Estimated by a model fitted to DFT

## Mg-terminated MgB2 (0001) covered by Mg (0001)
ML-r2SCAN+rVV10 results
remark: this method has passed no lab check, and failed one on pairs that react
work of separation: 1.48 J/m²

## YF3 (111) covered by Re (0001)
ML-r2SCAN+rVV10 results
remark: this method failed a lab check: a work of adhesion's change between two substrates
work of separation: 0.66 J/m²

## I4/mcm CuAl2(211) on Fm-3m Yb(100)
ML-r2SCAN+rVV10 results
work of separation: 2.23 J/m²

## SbI3 (0001) covered by CuAu (101)
ML-r2SCAN+rVV10 results
remark: this method failed a lab check: work of separation
work of separation: 0.59 J/m²